Estimated by a model fitted to DFT

{"compound": "cubic CdS(110)/CsBr(110) stack", "method": "ML-estimated r2SCAN+rVV10", "work of separation [J/m²]": 0.46}
{"compound": "Mn5Ge3(10-10)/CuS2(110) stack", "method": "ML-estimated r2SCAN+rVV10", "work of separation [J/m²]": 2.2}
{"compound": "Tc(0001)/TaB2(10-11) stack", "method": "ML-estimated r2SCAN+rVV10", "work of separation [J/m²]": 4.1}
{"compound": "SnSe(010) [Cmcm]/ThSiO4(110) stack", "method": "ML-estimated r2SCAN+rVV10", "work of separation [J/m²]": 0.42}
{"compound": "CoSn2(101)/KLaTe2(11-20) stack", "method": "ML-estimated r2SCAN+rVV10", "remark": "this method failed a lab check: work of separation", "work of separation [J/m²]": 0.72}
{"compound": "TlAgTe(001)/Na3As(10-10) stack", "method": "ML-estimated r2SCAN+rVV10", "work of separation [J/m²]": 0.8}
{"compound": "Nb3B4(001)/Ru(10-10) stack", "method": "ML-estimated r2SCAN+rVV10", "work of separation [J/m²]": 5.32}
{"compound": "AlB2-type YSi2(10-10)/Ti(10-10) stack", "method": "ML-estimated r2SCAN+rVV10", "work of separation [J/m²]": 3.47}
{"compound": "AgCl(100)/ScVO4(101) stack", "method": "ML-estimated r2SCAN+rVV10", "work of separation [J/m²]": 0.64}
{"compound": "P4/mmm MnPt(110) on Fd-3m YIr2(110)", "method": "ML-estimated r2SCAN+rVV10", "work of separation [J/m²]": 3.92}
{"compound": "ScNi2(110)/tetragonal PbTiO3(100) stack", "method": "ML-estimated r2SCAN+rVV10", "remark": "this method failed a lab check: work of separation", "work of separation [J/m²]": 2.93}
{"compound": "Fm-3m DyH2(111) on Pnma Co2Si(001)", "method": "ML-estimated r2SCAN+rVV10", "work of separation [J/m²]": 2.51}
{"compound": "cubic GeTe(100)/Na2HgO2(001) stack", "method": "ML-estimated r2SCAN+rVV10", "work of separation [J/m²]": 0.28}
{"compound": "Pb(001)/Ni2B(101) (CuAl2 structure)", "method": "ML-estimated r2SCAN+rVV10", "remark": "this method has passed no lab check, and failed one on pairs that react", "work of separation [J/m²]": 2.23}
{"compound": "Pd2Ge(11-21)/Zr2InN(0001) stack", "method": "ML-estimated r2SCAN+rVV10", "work of separation [J/m²]": 3.95}
{"compound": "HfRu(111)/TaSi2(10-10) stack", "method": "ML-estimated r2SCAN+rVV10", "work of separation [J/m²]": 4.75}
{"compound": "SrRuO3(010)/AuSn(10-10) stack", "method": "ML-estimated r2SCAN+rVV10", "work of separation [J/m²]": 1.51}
{"compound": "Os(0001)/cubic GaN(111)B stack", "method": "ML-estimated r2SCAN+rVV10", "remark": "this method failed a lab check: work of separation", "work of separation [J/m²]": 3.26}
{"compound": "RuO2(100)/InTe(111) stack", "method": "ML-estimated r2SCAN+rVV10", "work of separation [J/m²]": 1.47}
{"compound": "Pd(001)/SnO2-terminated BaSnO3(001) (cubic perovskite structure)", "method": "ML-estimated r2SCAN+rVV10", "remark": "this method failed a lab check: a work of adhesion's change between two substrates", "work of separation [J/m²]": 1.88}
{"compound": "TbAs(100)/SrCuAs(10-10) stack", "method": "ML-estimated r2SCAN+rVV10", "remark": "this method failed a lab check: work of separation", "work of separation [J/m²]": 1.24}
{"compound": "β-MoTe2(001)/Ti3Se4(10-10) stack", "method": "ML-estimated r2SCAN+rVV10", "work of separation [J/m²]": 0.92}
{"compound": "Mo3Ga(100)/TiGa3(001) stack", "method": "ML-estimated r2SCAN+rVV10", "work of separation [J/m²]": 4.01}
{"compound": "Fe(110)/NbAu2(11-20) stack", "method": "ML-estimated r2SCAN+rVV10", "work of separation [J/m²]": 4.71}
{"compound": "Cmcm LaRh(010) on R32 Ni3S2(01-12)", "method": "ML-estimated r2SCAN+rVV10", "work of separation [J/m²]": 2.53}
{"compound": "I41/a CaZnF4(001) on Fm-3m Cs2ZrCl6(100)", "method": "ML-estimated r2SCAN+rVV10", "work of separation [J/m²]": 0.24}
{"compound": "I-42d CuGaS2(101) on F-43m InSb(110)", "method": "ML-estimated r2SCAN+rVV10", "work of separation [J/m²]": 0.46}
{"compound": "Te(10-10)/Pb2ZrTiO6(110) [perovskite (100)] stack", "method": "ML-estimated r2SCAN+rVV10", "work of separation [J/m²]": 0.42}
{"compound": "Mo3B2(100)/SrF2(110) stack", "method": "ML-estimated r2SCAN+rVV10", "remark": "this method failed a lab check: work of separation", "work of separation [J/m²]": 1.43}
{"compound": "Fe2B(001)/trigonal GeO2(01-11) stack", "method": "ML-estimated r2SCAN+rVV10", "remark": "this method failed a lab check: work of separation", "work of separation [J/m²]": 2.27}
{"compound": "MnIr(110)/Nd(0001) stack", "method": "ML-estimated r2SCAN+rVV10", "work of separation [J/m²]": 3.18}
{"compound": "P63/mmc Ta2AlC(0001) on F-43m BP(111)A", "method": "ML-estimated r2SCAN+rVV10", "remark": "this method failed a lab check: work of separation", "work of separation [J/m²]": 4.62}